ML-DFT (r2SCAN) gives Ga6Co5Mn (Immm, no. 71) a V/N of 12.1 Å³/atom.